Properties predicted by machine learning for materials that may not exist

monoclinic Sc2GeO5 (2 0 -1) (C2/c, no. 15)
functional: ML-BEEF-vdW, on RPBE's structures
adsorption energy of OH by BEEF-vdW: 1.53 eV

Pt10SiC3 (Fm-3m), (100) surface
functional: an ML model of the study of adsorption in HSE06 (starting from r²SCAN's structures)
adsorption energy of H by HSE06: -0.75 eV

orthorhombic TaNb2Mo3IrPt2Rh2 (0 1 0) (Cmcm, no. 63)
functional: ML-RPBE
adsorption energy of N by RPBE: -0.65 eV

tetragonal ScNi2As2 (1 0 3) (I4/mmm, no. 139)
functional: ML-RPBE
adsorption energy of Cl by RPBE: -1.15 eV

monoclinic HfTi4In (4 0 -1) (C2/m, no. 12)
functional: ML-RPBE
adsorption energy of N by RPBE: -3.13 eV

Pu2Ti12N11 (P1), (100) surface
functional: an ML model of the study of adsorption in HSE06+D4 (starting from r²SCAN's structures)
adsorption energy of H by HSE06+D4: -1.14 eV

tetragonal Sr3Pd16Pt2Au21 (1 1 3) (P4/mmm, no. 123)
functional: an ML model of the study of adsorption in HSE06 (starting from r²SCAN's structures)
adsorption energy of N by HSE06: 0.88 eV

orthorhombic Mg2Pt (1 1 0) (Ibam, no. 72)
functional: ML-RPBE
adsorption energy of O by RPBE: -0.90 eV

cubic HfTiPd2 (1 1 0) (Fm-3m, no. 225)
functional: ML-RPBE
adsorption energy of N by RPBE: -2.24 eV

orthorhombic LaAl3In3Pd (0 1 1) (Pnnm, no. 58)
functional: ML-RPBE
adsorption energy of H by RPBE: -0.16 eV

tetragonal Zn2SeS (1 0 2) (I-42d, no. 122)
functional: an ML model of the study of adsorption in HSE06+D4 (starting from r²SCAN's structures)
adsorption energy of O by HSE06+D4: 2.33 eV

trigonal Cr2NbV3 (10-12) (P-3m1, no. 164)
functional: ML-r2SCAN
adsorption energy of H by r2SCAN: -1.08 eV

trigonal MgAu3Ga2 (10-12) (P-3m1, no. 164)
functional: ML-RPBE
adsorption energy of S by RPBE: -0.68 eV

hexagonal GdFeNi2 (10-11) (P63/mmc, no. 194)
functional: an ML model of the study of adsorption in HSE06+D4 (starting from r²SCAN's structures)
adsorption energy of H by HSE06+D4: -0.99 eV

Sr2CdZn3P4 (P-3m1), (0001) surface
functional: an ML model of the study of adsorption in HSE06 (starting from r²SCAN's structures)
adsorption energy of CO by HSE06: -0.28 eV

β-tin tetraborate (1 1 0)
functional: an ML model of the study of adsorption in HSE06 (starting from r²SCAN's structures)
adsorption energy of F by HSE06: 0.97 eV

trigonal Mn2Co3Ge (10-14) (P-3m1, no. 164)
functional: ML-RPBE
adsorption energy of H by RPBE: -0.75 eV

LaLu4Bi8Au (P4/nmm), (001) surface
functional: an ML model of the study of adsorption in HSE06 (starting from r²SCAN's structures)
adsorption energy of H by HSE06: 0.01 eV

triclinic V5Te4S4 (1 0 0) (P-1, no. 2)
functional: an ML model of the study of adsorption in HSE06+D4 (starting from r²SCAN+rVV10's structures)
adsorption energy of S by HSE06+D4: -0.15 eV

orthorhombic La2InSbO7 (2 1 1) (Imma, no. 74)
functional: ML-RPBE
adsorption energy of H by RPBE: -1.15 eV

CuSnSb2 (I-42d), (211) surface
functional: an ML model of the study of adsorption in HSE06+D4 (starting from r²SCAN's structures)
adsorption energy of H by HSE06+D4: -0.21 eV

hexagonal SrCuSn (11-21) (P63mc, no. 186)
functional: ML-r2SCAN
adsorption energy of H by r2SCAN: -0.50 eV

tetragonal Ni5SiBi (0 0 1) (P4/mmm, no. 123)
functional: ML-BEEF-vdW, on RPBE's structures
adsorption energy of CO by BEEF-vdW: -1.31 eV

hexagonal TiV2Te3 (10-10) (P6322, no. 182)
functional: ML-RPBE
adsorption energy of CO by RPBE: -1.41 eV

trigonal Ta2NbAlIn2O12 (10-10) (P3m1, no. 156)
functional: an ML model of the study of adsorption in HSE06 (starting from r²SCAN's structures)
adsorption energy of O by HSE06: 2.96 eV

Au8Ga2P (C2/m), (100) surface
functional: an ML model of the study of adsorption in HSE06 (starting from r²SCAN's structures)
adsorption energy of H by HSE06: -0.02 eV

tetragonal BaSrRh2N2 (0 0 1) (P-4m2, no. 115)
functional: ML-r2SCAN
adsorption energy of H2O by r2SCAN: -0.85 eV

hexagonal Hf3SnN2 (20-21) (P63/mmc, no. 194)
functional: an ML model of the study of adsorption in HSE06 (starting from r²SCAN's structures)
adsorption energy of OH by HSE06: -2.06 eV

trigonal K2Al2Sb2O7 (0001) (P-3m1, no. 164)
functional: ML-r2SCAN
adsorption energy of H by r2SCAN: 1.27 eV

orthorhombic SrIr2Sn5 (0 0 1) (Immm, no. 71)
functional: ML-RPBE
adsorption energy of C by RPBE: 3.44 eV

hexagonal Y3Al2Cu3 (0001) (P63/mcm, no. 193)
functional: ML-RPBE
adsorption energy of H by RPBE: -0.76 eV

cubic Li5IrCu4Sn6 (3 3 1) (F-43m, no. 216)
functional: ML-r2SCAN
adsorption energy of F by r2SCAN: -1.78 eV